Estimated by a model fitted to DFT

According to estimated r2SCAN, S on interstitial sites carrying total charge 0 in zinc-blende AlAs has a migration barrier of 1.06 eV.
At the estimated r2SCAN level, the Na_Ti–V_Ti complex in rock-salt TiN shows a migration barrier of 3.42 eV.
According to ML-HSE06, Ni(i) carrying total charge +4 in rutile TiO2 has a hopping barrier for long-range diffusion of 1.82 eV.
At the ML-r2SCAN level, N_int [+3] in HfO2 (P21/c) (monoclinic) shows a hopping barrier for long-range diffusion of 1.55 eV.
At the ML-estimated HSE06 level, N hopping via vacancies in GeO2 (P3121) (α-quartz, on O's site, paired with a vacancy of O, charge +3) shows a migration enthalpy of 2.64 eV.
At the ML-estimated r2SCAN level, mobile interstitial Ca carrying total charge +2 in GaP (F-43m) (zinc-blende) shows a long-range migration barrier of 1.45 eV.
According to ML-predicted r2SCAN, He migration by the interstitial mechanism in Ag (Fm-3m) (fcc) has a migration energy of 0.12 eV.
At the ML-predicted HSE06 level, Pt(i)(+2) in SnO (tetragonal) shows an energy barrier for diffusion (excluding formation) of 1.03 eV.
According to ML-estimated r2SCAN, Zr-site In with an adjacent Zr vacancy in ZrN (Fm-3m) (rock-salt) has a migration energy of 4.06 eV.
According to ML-HSE06, interstitial Y diffusion in Al2O3 (R-3c) (corundum, charge +3) has a migration barrier of 3.76 eV.
According to surrogate r2SCAN, Sn(i) with charge +2 in YOF (R-3m) (rhombohedral) has a rate-limiting migration barrier of 2.06 eV.
According to ML-estimated r2SCAN, the N interstitial in charge state -1 in Sc2O3 (Ia-3) (bixbyite) has a kinetic barrier to long-range diffusion of 1.54 eV.